{"compound": "NaSbO3–LaScO3 heterointerface grown on LaScO3(001)", "method": "an ML model of a dielectric-dependent hybrid + SOC", "remark": "this method failed a lab check", "valence band discontinuity ΔEv (positive if higher in the first layer) [eV]": -0.4}
{"compound": "SrSn0.75Ti0.25O3–Sr0.5Ca0.5Zr0.5Hf0.5O3 heterointerface grown on SrZr0.75Ti0.25O3(001)", "method": "an ML model of a dielectric-dependent hybrid + SOC", "remark": "this method failed a lab check", "valence band discontinuity ΔEv (positive if higher in the first layer) [eV]": 0.1}